Machine-learning estimates, not calculations

formula, method, remark, ideal work of separation [J m-2]
Fd-3m Si(100) on I4/mmm CsAuCl3(001), ML-estimated r²SCAN+rVV10, -, 0.44
orthorhombic ZrSi (010)/rhombohedral TlBiS₂ (10-14) interface, ML-estimated r²SCAN+rVV10, this method failed a lab check: work of separation, 1.02
C2/m TaSb2(20-1) on P42/mnm TiO2(100), ML-estimated r²SCAN+rVV10, this method failed a lab check: work of separation, 0.38
A15 Cr₃Si (100)/α-Pa (101) interface, ML-estimated r²SCAN+rVV10, -, 4.41
orthorhombic Sb₂Se₃ (100)/perovskite YScO₃ (001) interface, ML-estimated r²SCAN+rVV10, -, 0.63
hexagonal Ti (0001)/rhombohedral Ni₃S₂ (01-12) interface, ML-estimated r²SCAN+rVV10, -, 4
I4/mmm La2BiO2(103) on P4/mmm CoPt(101), ML-estimated r²SCAN+rVV10, -, 1.77
rhombohedral Sb (0001)/cubic ZnAl₂O₄ (111) interface, ML-estimated r²SCAN+rVV10, this method failed a lab check: work of separation, 1.17